Output of a DFT surrogate for possibly hypothetical materials (not calculations):

Q: What does ML-r²SCAN give for amorphous Ag54Ge26S20 (at.%) (remark: a learned potential made the glass)?
A: The static dielectric constant is 21.8.

Q: What does ML-r²SCAN give for amorphous Ge25Te26S49 (at.%) (remark: a learned potential made the glass)?
A: The static dielectric constant is 9.7.

Task: estimate the ML-r²SCAN result for amorphous Hf52Fe48 oxynitride with 25% N (remark: a learned potential made the glass).
Answer: static dielectric constant 20.2

Task: estimate the ML-r²SCAN result for amorphous (TeO2)0.77(BaO)0.23 (remark: a learned potential made the glass).
Answer: static dielectric constant 18.2

Q: What does ML-r²SCAN give for amorphous (In2O3)0.429(WO3)0.571 (remark: a learned potential made the glass)?
A: The static dielectric constant is 14.1.

Task: estimate the ML-r²SCAN result for amorphous B61Mo39 oxynitride with 60% N (remark: a learned potential made the glass).
Answer: static dielectric constant 11.9

Q: What does ML-r²SCAN give for amorphous Y73Zr12Hf8Ta7 oxide (remark: a learned potential made the glass)?
A: The static dielectric constant is 19.9.

Q: What does ML-r²SCAN give for amorphous 67In$_{2}$O$_{3}$–33La$_{2}$O$_{3}$ (mol%) (remark: a learned potential made the glass)?
A: The static dielectric constant is 19.0.